Crystal, Symmetry, System, Theory, Electron affinity [eV]
CaAs2O6 (110), "Pbcn, #60", from the bulk band edges, ML-hybrid DFT (HSE06), 4.0
Li21MgV2Br9O12 (010), "P212121, #19", from the bulk band edges, ML-hybrid DFT (HSE06), 2.6
Be2Tc3Cl9O6F4 (10-4), "P21/c, #14", from the bulk band edges, ML-hybrid DFT (HSE06), 5.9
zirconium oxide (100), "P42/nmc, #137", from the bulk band edges, ML-DFT (r2SCAN), 1.7
Ac12La4Hf9Zr3O48, P1, "(12-3) surface, from the bulk band edges", ML-DFT (r2SCAN), 1.0
Ba2MnTlZn2Se4 (100), "P21/m, #11", from the bulk band edges, ML-DFT (r2SCAN), 2.6
YAgSe2 (001), "P-421m, #113", from the bulk band edges, ML-hybrid DFT (HSE06), 3.7
ordered Hg0.75Zn0.25Te (100), "P-43m, #215", from the bulk band edges, ML-r2SCAN+rVV10, 4.9
BaCa3TiMoO9 (107), "I41/amd, #141", from the bulk band edges, ML-hybrid DFT (HSE06), 3.0
pentafluorophosphorane (100), "I4/m, #87", from the bulk band edges, ML-hybrid DFT (HSE06), 2.8
GdMoO4F, C2/m, "(100) surface, from the bulk band edges", ML-hybrid DFT (HSE06), 4.7
ferrous molybdate (110), "C2/c, #15", from the bulk band edges, ML-hybrid DFT (HSE06), 4.3